Approximate values from a learned model for materials that may not exist

| Crystal | Theory | Remark | n-SBH [eV] |
|---|---|---|---|
| ML PtTe2 supported on Au (100) | ML-r2SCAN+rVV10 with HSE06 band edges | this method failed a lab check | 0.79 |
| ML SnO supported on V (110) | ML-r2SCAN+rVV10 with HSE06 band edges | this method failed a lab check | 1.65 |
| ML MoTe2 supported on Al (110) | ML-r2SCAN+rVV10 with HSE06 band edges | this method failed a lab check | 0.45 |
| ML WSSe (Se side down) supported on Cu3Au (111) | ML-r2SCAN+rVV10 with HSE06 band edges | this method failed a lab check | 0.91 |
| ML TiS3 supported on PtTe | ML-r2SCAN+rVV10 with HSE06 band edges | this method failed a lab check | 0.36 |
| monolayer BiOI on CoSi2(111) | ML-r2SCAN+rVV10 with HSE06 band edges | this method failed a lab check | 0.06 |
| ML MoSi2N4 supported on TaC (100) | ML-r2SCAN+rVV10 with HSE06 band edges | this method failed a lab check | 0.01 |
| ML SnSe2 supported on Ag (110) | ML-r2SCAN+rVV10 with HSE06 band edges | this method failed a lab check | 0.02 |
| ML MoS2 supported on VN (100) | ML-r2SCAN+rVV10 with HSE06 band edges | this method failed a lab check | 0.22 |
| ML InSe supported on Tl (0001) | ML-r2SCAN+rVV10 with HSE06 band edges | this method failed a lab check | 0.04 |
| monolayer PdSe2 on Nb2CS2 | ML-r2SCAN+rVV10 with HSE06 band edges | this method failed a lab check | 1.73 |
| ML arsenene supported on Os (0001) | ML-r2SCAN+rVV10 with HSE06 band edges | this method failed a lab check | 0.86 |
| ML MoS2 supported on Nb (110) | ML-r2SCAN+rVV10 with HSE06 band edges | this method failed a lab check | 0.80 |
| ML WSSe (S side down) supported on Al (110) | ML-r2SCAN+rVV10 with HSE06 band edges | this method failed a lab check | 0.31 |
| ML ZrS3 supported on Sc (0001) | ML-r2SCAN+rVV10 with HSE06 band edges | this method failed a lab check | -0.07 |
| monolayer PdS2 on Cu(110) | ML-r2SCAN+rVV10 with HSE06 band edges | this method failed a lab check | 0.57 |
| monolayer h-BN on NbN(100) | ML-r2SCAN+rVV10 with HSE06 band edges | this method failed a lab check | 1.30 |
| ML PdS2 supported on Au (111) | ML-r2SCAN+rVV10 with HSE06 band edges | this method failed a lab check | 0.59 |
| ML phosphorene supported on Re (0001) | ML-r2SCAN+rVV10 with HSE06 band edges | this method failed a lab check | 0.54 |
| monolayer α-In2Se3 (octahedral In down) on Ru(10-11) | ML-r2SCAN+rVV10 with HSE06 band edges | this method failed a lab check | -0.09 |
| ML GeS supported on Al (110) | ML-r2SCAN+rVV10 with HSE06 band edges | this method failed a lab check | 0.88 |
| monolayer InSe on Bi(01-12) | ML-r2SCAN+rVV10 with HSE06 band edges | this method failed a lab check | 0.22 |
| ML ZrNCl supported on Os (0001) | ML-r2SCAN+rVV10 with HSE06 band edges | this method failed a lab check | 0.36 |
| ML ZrSe2 supported on VSe2 | ML-r2SCAN+rVV10 with HSE06 band edges | this method failed a lab check | 0.36 |
| ML BiOBr supported on PtTe2 | ML-r2SCAN+rVV10 with HSE06 band edges | this method failed a lab check | -0.28 |
| ML BiOCl supported on PdTe2 | ML-r2SCAN+rVV10 with HSE06 band edges | this method failed a lab check | 0.11 |
| ML antimonene supported on HfN (100) | ML-r2SCAN+rVV10 with HSE06 band edges | this method failed a lab check | 0.64 |
| ML HfSe2 supported on IrTe2 | ML-r2SCAN+rVV10 with HSE06 band edges | this method failed a lab check | 0.30 |
| monolayer MoS2 on Pd(100) | ML-r2SCAN+rVV10 with HSE06 band edges | this method failed a lab check | 0.94 |
| ML GaTe supported on Bi (01-12) | ML-r2SCAN+rVV10 with HSE06 band edges | this method failed a lab check | 0.59 |
| ML α-In2Se3 (tetrahedral In down) supported on Ni (110) | ML-r2SCAN+rVV10 with HSE06 band edges | this method failed a lab check | 0.26 |